compound	space group	case	functional	result
TlMgSb	P2_1/m	temperature: 300	ML-r2SCAN meta-GGA	isotopically pure average lattice thermal conductivity at 300 K (r2SCAN, BTE) 0.79 W m⁻¹ K⁻¹
InCuGe2P4	Pmn2_1	at T = 300 K	ML-r²SCAN+rVV10	κ_lat without phonon-isotope scattering 27.1 W m⁻¹ K⁻¹
K4Pd6S7O	Fddd	-	ML-r2SCAN meta-GGA	isotopically pure average lattice thermal conductivity at 300 K (r2SCAN, BTE) 1.13 W m⁻¹ K⁻¹
MgP2O8	C2/c	at T = 300 K	ML-r²SCAN+U	κ_lat without phonon-isotope scattering 3.4 W m⁻¹ K⁻¹
La3Ga5O12 (lanthanum gallium garnet)	Amm2	at T = 300 K	ML-r2SCAN meta-GGA	κ_lat without phonon-isotope scattering 4.1 W m⁻¹ K⁻¹
ordered Hg0.25Mg0.75Se	P-43m	at T = 300 K	ML-r2SCAN meta-GGA	κ_lat without phonon-isotope scattering 3.14 W m⁻¹ K⁻¹
V2FeSe6	C2	at T = 300 K	ML-r²SCAN+U	κ_lat without phonon-isotope scattering 5.1 W m⁻¹ K⁻¹
AlFeBi3S7	P6_3	at T = 300 K	ML-r2SCAN meta-GGA	κ_lat without phonon-isotope scattering 0.72 W m⁻¹ K⁻¹
SnTi2Sr2O8	C2/m	at T = 300 K	ML-r²SCAN+U	κ_lat without phonon-isotope scattering 4.6 W m⁻¹ K⁻¹
AlInAuCuTe4	I-4	at T = 300 K	ML-r2SCAN meta-GGA	κ_lat without phonon-isotope scattering 0.80 W m⁻¹ K⁻¹
Ba4MgP2Au2S	P-1	-	ML-r²SCAN+rVV10	isotopically pure average lattice thermal conductivity at 300 K (r2SCAN, BTE) 1.11 W m⁻¹ K⁻¹
Li2HgSnTe4	Pmn21	at 300 K	ML-r²SCAN+rVV10	κ_lat without phonon-isotope scattering 1.15 W m⁻¹ K⁻¹
CoP4O12	P-1	at T = 300 K	ML-r²SCAN+U	κ_lat without phonon-isotope scattering 2.52 W m⁻¹ K⁻¹
SrTeO3	R3	at 300 K	ML-r2SCAN meta-GGA	κ_lat without phonon-isotope scattering 1.00 W m⁻¹ K⁻¹
FeBiO4	P2/c	at 300 K	ML-r2SCAN meta-GGA	κ_lat without phonon-isotope scattering 9.1 W m⁻¹ K⁻¹
SrYO5V	P4/nmm	at T = 300 K	ML-r2SCAN meta-GGA	κ_lat without phonon-isotope scattering 2.95 W m⁻¹ K⁻¹
NaMg3In3Ag2O9	P-1	at 300 K	ML-r²SCAN+rVV10	κ_lat without phonon-isotope scattering 8.1 W m⁻¹ K⁻¹
SnCl4·3H2O	P2_1/c	-	ML-r2SCAN meta-GGA	isotopically pure average lattice thermal conductivity at 300 K (r2SCAN, BTE) 0.93 W m⁻¹ K⁻¹
Tm2Sn2O7	Fd-3m	at 300 K	ML-r2SCAN meta-GGA	κ_lat without phonon-isotope scattering 2.70 W m⁻¹ K⁻¹
Se11As	P2	temperature: 300	ML-r²SCAN+rVV10	isotopically pure average lattice thermal conductivity at 300 K (r2SCAN, BTE) 0.85 W m⁻¹ K⁻¹
Sn2Be2AsSb3	C2	at T = 300 K	ML-r2SCAN meta-GGA	κ_lat without phonon-isotope scattering 19.7 W m⁻¹ K⁻¹
Ag47TlS24	Amm2	temperature: 300	ML-r²SCAN+rVV10	isotopically pure average lattice thermal conductivity at 300 K (r2SCAN, BTE) 0.308 W m⁻¹ K⁻¹
Sm6Sn3Se5S10	C2	at 300 K	ML-r2SCAN meta-GGA	κ_lat without phonon-isotope scattering 0.71 W m⁻¹ K⁻¹
CaB2O3F2	P31m	at T = 300 K	ML-r²SCAN+rVV10	κ_lat without phonon-isotope scattering 6.5 W m⁻¹ K⁻¹